Q: What does ML-r²SCAN+rVV10 give for CaCdCl4 [Pnma, #62] (temperature: 300)?
A: The direction-averaged phonon thermal conductivity of the isotopically pure crystal at room temperature from the Boltzmann transport equation with r2SCAN is 0.78 W/m·K.